Learned estimates of DFT results for known or invented materials:

[ML-r²SCAN] tetragonal SrMg12CuSnIr6 (P4/mmm, #123): density ρ = 7.47 g/cm^3